Properties predicted by machine learning for real and hypothetical materials (not simulated directly):

- TiAgNaF<sub>6</sub> (space group P3, trigonal): ML-HSE estimated band gap E<sub>g</sub> 4.54 eV